Estimates, from a fitted model

ML-estimated total thermal conductivity [W/(m K)]:
NaBiTe1.8Se0.2 0.50
cesium zinc trifluoride (CsZnF3) 2.0
Cd3Ge2Te6 0.9
Ge0.75Sn0.25F2 1.1
beryllium arsenide (Be3As2) 16
Ta2GaAlO8 3.2
LaCo4Sb9Ge3 2.9
SnPbO2 3.0
GdAs2PS7 1.1
Ir3.27Co0.73 76
K7YTe2S3 1.2
diphosphorus pentasulfide (P2S5) 3.6
Al0.79B0.21N 14
Co2SnAs 11
KBiSeO 0.9
AgAs2 4.0
VAg3Se0.3S3.7 0.56
Gd0.99Fe0.01VO4 8
Cu3NbSe0.25S3.75 3.3
AgSi4O2N3H4 2.9
Hf0.1Ti0.9Li8Te6 1.1
Sr4B3FeO10 2.6
RbHo(WO4)2 2.6
Bi2Se2.9S0.1 0.8
ScSbCo 4.6
AgAl5O8 5.5
Rb3Bi2F6Cl3 0.56
BaMnS8P2 1.3
Ce4Ti4Al15Co 5.1
NiZrS 7.4
Li3SbSe4 2.1
NbCu3Se1.86S2.14 2.9